Machine-learning estimates, not calculations

Formula	Method	Remark	Result
cubic GaN (110) with a rhombohedral Ni$_{3}$C (11$\bar{2}$3) overlayer	ML-r2SCAN+rVV10	this method failed a lab check: work of separation	interface separation energy 2.7 J/m^2
cubic TbAs (100) with a hexagonal MnAs (10$\bar{1}$0) overlayer	ML-r2SCAN+rVV10	-	interface separation energy 1.2 J/m^2
tetragonal CoSn$_{2}$ (101) with a rhombohedral Ni$_{3}$Se$_{2}$ (10$\bar{1}$1) overlayer	ML-r2SCAN+rVV10	-	interface separation energy 1.2 J/m^2
Y (0001) on C (111) (diamond structure)	ML-r2SCAN+rVV10	this method failed its lab check	work of interfacial separation per unit area 2.3 J/m^2
orthorhombic ZrSi$_{2}$ (010) with a W (100) [Pm$\bar{3}$n] overlayer	ML-r2SCAN+rVV10	-	interface separation energy 5.6 J/m^2
hexagonal RhTe (10$\bar{1}$0) with a tetragonal NbPd$_{3}$ (112) overlayer	ML-r2SCAN+rVV10	-	interface separation energy 2.2 J/m^2
V (110) on Ta-terminated TaN (10$\bar{1}$1) (tungsten carbide structure)	ML-r2SCAN+rVV10	this method has passed no lab check, and failed one on pairs that react	work of interfacial separation per unit area 4.7 J/m^2
cubic MgAg (100) with a cubic Mo (100) overlayer	ML-r2SCAN+rVV10	-	interface separation energy 3.6 J/m^2
Pm-3m HoTl(110) on Pmc21 AlGaN2(110) [wurtzite (10-10)]	ML-r2SCAN+rVV10	this method failed a lab check: work of separation	interface separation energy 2.4 J/m^2
hexagonal AuSn (0001) with a cubic Ag (110) overlayer	ML-r2SCAN+rVV10	-	interface separation energy 2.2 J/m^2
Mo (110) on SrHfO$_{3}$ (001) (orthorhombic perovskite type)	ML-r2SCAN+rVV10	this method failed a lab check: a work of adhesion's change between two substrates	work of interfacial separation per unit area 1.9 J/m^2
cubic YH$_{2}$ (111) with a hexagonal TaB$_{2}$ (10$\bar{1}$2) overlayer	ML-r2SCAN+rVV10	-	interface separation energy 2.4 J/m^2
rhombohedral MoB$_{2}$ (10$\bar{1}$4) with a W (111) [Im$\bar{3}$m] overlayer	ML-r2SCAN+rVV10	-	interface separation energy 4.3 J/m^2
cubic LiBr (110) with a cubic TbMg (100) overlayer	ML-r2SCAN+rVV10	this method failed a lab check: work of separation	interface separation energy 0.8 J/m^2
tetragonal TaO$_{2}$ (100) with a cubic NiMnSb (100) overlayer	ML-r2SCAN+rVV10	-	interface separation energy 1.5 J/m^2
Fd-3m LaRu2(100) on Im-3m Nb(100)	ML-r2SCAN+rVV10	-	interface separation energy 4.5 J/m^2
P4/mmm MnPt(110) on Pm-3m TiRe(110)	ML-r2SCAN+rVV10	-	interface separation energy 4.5 J/m^2
orthorhombic BeSiN$_{2}$ (100) with a hexagonal Pd$_{2}$Ge (11$\bar{2}$1) overlayer	ML-r2SCAN+rVV10	this method failed a lab check: work of separation	interface separation energy 2.3 J/m^2
cubic Rb$_{2}$O (110) with an orthorhombic InS (100) overlayer	ML-r2SCAN+rVV10	-	interface separation energy 1 J/m^2
orthorhombic Ag$_{2}$GeO$_{3}$ (010) with a hexagonal BaAgSb (10$\bar{1}$0) overlayer	ML-r2SCAN+rVV10	-	interface separation energy 2 J/m^2
rhombohedral RbLuSe$_{2}$ (10$\bar{1}$4) with a rhombohedral Sr$_{2}$NI (10$\bar{1}$4) overlayer	ML-r2SCAN+rVV10	-	interface separation energy 1.1 J/m^2
Fm-3m Pt(100) on P4/nmm LiOH(001)	ML-r2SCAN+rVV10	this method failed a lab check: work of separation	interface separation energy 0.4 J/m^2
cubic Ag (100) with a cubic Cs (100) overlayer	ML-r2SCAN+rVV10	-	interface separation energy 0.8 J/m^2
orthorhombic GdScO$_{3}$ (110) with a rhombohedral La$_{4}$Ti$_{3}$O$_{12}$ (0001) overlayer	ML-r2SCAN+rVV10	-	interface separation energy 2 J/m^2
Fm-3m Au(110) on I4/mmm KrF2(101)	ML-r2SCAN+rVV10	this method failed a lab check: work of separation	interface separation energy 1.5 J/m^2
cubic ErMg (110) with a hexagonal AuSn (0001) overlayer	ML-r2SCAN+rVV10	-	interface separation energy 2.9 J/m^2
W (100) [Im$\bar{3}$m] with a cubic Bi$_{2}$Ru$_{2}$O$_{7}$ (100) overlayer	ML-r2SCAN+rVV10	-	interface separation energy 4.5 J/m^2
Im-3m Mo(110) on I41/amd TaBO4(110)	ML-r2SCAN+rVV10	this method failed a lab check: work of separation	interface separation energy 2.3 J/m^2
SiO$_{2}$ (001) [P4$_{1}$2$_{1}$2] with a cubic CaO (100) overlayer	ML-r2SCAN+rVV10	-	interface separation energy 2.6 J/m^2
CuAu (101) on Ta$_{2}$O$_{5}$ (100) (B-type pentoxide type)	ML-r2SCAN+rVV10	this method failed a lab check: a work of adhesion's change between two substrates	work of interfacial separation per unit area 0.8 J/m^2
tetragonal InGaP$_{2}$ (112) [zincblende (110)] with a cubic Nb (110) overlayer	ML-r2SCAN+rVV10	this method failed a lab check: work of separation	interface separation energy 2.8 J/m^2
Fdd2 Y3Ge5(001) on F-43m AlAs(100)	ML-r2SCAN+rVV10	this method failed a lab check: work of separation	interface separation energy 2 J/m^2